Predictions of a model fitted to DFT for real and hypothetical materials (not calculations):

With ML-r2SCAN+rVV10, we obtain for the (131) face of magnesium orthovanadate (Mg3V2O8) (Cmce) an ionization potential of 7.54 eV.

With ML-r2SCAN+rVV10, we obtain for Bi6SnSb2Se (Imm2) a predicted band gap of 0.00 eV.

Calculations on a crystalline Ti3Ag/amorphous Al2O3 gate stack with ML-r²SCAN (remark: a learned potential made the glass) yield a work of separation W_sep without relaxation of 3.49 J/m2.

With ML-r²SCAN, we obtain for the (130) surface of MgAl4O7 (Cmcm) a surface energy σ of 1.46 J/m2.

Calculations on V_Ca migration in Ga7Ca6O16 (I-43d) (path: the easiest) with ML-r2SCAN on a learned potential's paths yield an E_m of 1.72 eV.

With ML-r2SCAN+rVV10, we obtain for a-ZrLuSiHfOx (Zr:Lu:Si:Hf = 51:30:13:6) (remark: a learned potential made the glass) a Young's modulus (Y) of 123 GPa.

Calculations on PbGeO2 (Pmc2_1) with ML-r2SCAN+rVV10 yield a bulk modulus B of 37.2 GPa.

Calculations on TiIn4HfMg2N8 (I4/mmm) with ML-r²SCAN yield a bulk modulus B of 190 GPa.

Calculations on NbO on GaN (000-1) with ML-r2SCAN with HSE06 band edges (remark: this method failed a lab check) yield an n-type Schottky barrier height of 0.90 eV.

With ML-r²SCAN, we obtain for Sr3Ca4Ge4 (Immm) a modulus of rigidity (G) of 26.8 GPa.

Calculations on a-As–Te (7 at.% As and 93 at.% Te) with an ML model of a learned potential yield a specific mass of 5.83 g/cm^3.

Calculations on V4Tl6Hf6O25 (P-1) with ML-r²SCAN yield a m_e* of 5.4 m₀.

Calculations on the (100) surface of CuSrTe2 (C2) (from the bulk band edges) with ML-r²SCAN yield an ionization potential of 4.83 eV.

Calculations on the Ti(La) alloy at 600 K with ML-r²SCAN yield a GB segregation free energy of -0.44 eV.

Calculations on the In0.875Al0.125As0.0625P0.9375/Al0.0625Ga0.9375As0.4375Sb0.5625 heterojunction, (001) orientation, at the in-plane lattice constant of GaAs with ML-HSE06 + spin-orbit coupling (remark: this method failed a lab check) yield a conduction band offset E_c(Al0.0625Ga0.9375As0.4375Sb0.5625) − E_c(In0.875Al0.125As0.0625P0.9375) of 0.22 eV.

Calculations on Cu7Ca3Si4 (C2/m) with ML-r²SCAN yield a predicted band gap of 0.00 eV.